Estimated by a model fitted to DFT

Formula	Method	Remark	Work of separation [J/m^2]
TaAs2 (20-1) [C2/m]/LiI (100) [Fm-3m]	estimated r²SCAN+rVV10	this method failed a lab check: work of separation	0.3
TaN (100) [Fm-3m]/Bi2GeTe4 (0001) [R-3m]	estimated r²SCAN+rVV10	this method failed a lab check: work of separation	0.9
TbHg (110) [Pm-3m]/Ca2AsI (10-14) [R-3m]	estimated r²SCAN+rVV10	this method failed a lab check: work of separation	1
Pnnm CuSe2(001) on Fd-3m LiGa(111)	estimated r²SCAN+rVV10	-	2.3
Pm-3m NdHg(100) on P4/mmm MnPt(001)	estimated r²SCAN+rVV10	-	2.9
P63/m Si3N4(10-10) on Fm-3m Rb2Te(111)	estimated r²SCAN+rVV10	-	0.8
Cu2O (111) [Pn-3m]/GeF2 (101) [P2_12_12_1]	estimated r²SCAN+rVV10	-	0.8
ZrGe (010) [Pnma]/Mo2N (001) [I4_1/amd]	estimated r²SCAN+rVV10	-	3
MoO2 (100) [P4_2/mnm]/Hf (0001) [P6_3/mmc]	estimated r²SCAN+rVV10	-	4.2
Cu (110) [Fm-3m]/YbIn (100) [Pm-3m]	estimated r²SCAN+rVV10	-	3.1
P-31m Ta2N(0001) on Fm-3m BaS(100)	estimated r²SCAN+rVV10	this method failed a lab check: work of separation	1.6
HoTe (100) [Fm-3m]/ZrCoBi (100) [F-43m]	estimated r²SCAN+rVV10	this method failed a lab check: work of separation	1.9
Rh2P (100) [Fm-3m]/KGa3 (112) [I-4m2]	estimated r²SCAN+rVV10	this method failed a lab check: work of separation	3.5
Cu6Sn5 (001) [C2/c]/GaAs (100) [F-43m]	estimated r²SCAN+rVV10	this method failed a lab check: work of separation	1.6
Ti2AlC (0001) [P6_3/mmc]/NbGa3 (001) [I4/mmm]	estimated r²SCAN+rVV10	-	4.4
TbHg (110) [Pm-3m]/Fe3C (010) [Pnma]	estimated r²SCAN+rVV10	-	3.2
CuInS2 (110) [I-42d]/NaHoS2 (10-14) [R-3m]	estimated r²SCAN+rVV10	-	0.7
Pm-3m YPd3(100) on R3m NiS(02-21)	estimated r²SCAN+rVV10	-	2.5
Ir (111)/Y-ended YB2 (0001) interface	estimated r²SCAN+rVV10	this method has passed no lab check, and failed one on pairs that react	4.4
KAgO (101) [I4/mmm]/FeSe2 (010) [Pnnm]	estimated r²SCAN+rVV10	-	0.4
Cmcm HfGe2(010) on Fm-3m CaS(100)	estimated r²SCAN+rVV10	this method failed a lab check: work of separation	0.6
Al (111) [Fm-3m]/RbSmO2 (0001) [R-3m]	estimated r²SCAN+rVV10	this method failed a lab check: work of separation	0.3
Imma SiB3(110) on Fdd2 Ba3P4(010)	estimated r²SCAN+rVV10	-	1.7
PtSn2 (111) [Fm-3m]/Bi2O2Te (101) [I4/mmm]	estimated r²SCAN+rVV10	this method failed a lab check: work of separation	0.5